(3-1-21) rhombohedral Ba7NaMnMo7PbO33 surface [R-3] by ML-r2SCAN+rVV10 -> surface energy per unit area 0.57 J/m²
amorphous Se41Hf37Zr16La6 oxide by ML-r2SCAN with HSE06's shift (remark: a learned potential made the glass; this method failed a lab check) -> predicted Tauc optical gap 4.66 eV
Ga26Ge46As28 glass by ML-r2SCAN+D3 (remark: a learned potential made the glass) -> predicted Eg excluding tail states 1.48 eV
CdS0.875Se0.125/In0.6875Al0.3125As0.625P0.375 heterojunction, (110) orientation, at the in-plane lattice constant of AlP by ML-HSE06 with spin–orbit coupling (remark: this method failed a lab check) -> CBM of In0.6875Al0.3125As0.625P0.375 relative to CdS0.875Se0.125 0.41 eV
ZrSi/AlN(000-1) Schottky junction by ML-r²SCAN -> interface energy per unit area 2.29 J/m²
Ni11Fe2O14 [P-1], (100) surface by ML-r²SCAN -> ionization potential 4.77 eV
Zn5Mn [C2/m] by ML-r²SCAN -> shear modulus G 36.1 GPa
BPdP [P4/nmm], B and Pd on each other's sites, charge: 0 by ML-r²SCAN -> formation energy of a close antisite pair 3.15 eV
VAsO4 [Pnma], (101) surface, from the bulk band edges by ML-r2SCAN+U -> ionization potential 6.90 eV
Zr2AuAl3 [Cm] by ML-r²SCAN -> Drude plasma frequency 3.05 eV
triclinic Ca4Hf3Zn6S16 [P-1] by ML-r2SCAN+rVV10 -> low-frequency dielectric constant 18.8
Zn9Ge11Se80 glass by ML-r2SCAN+rVV10 (remark: a learned potential made the glass) -> Young's modulus of elasticity 15.4 GPa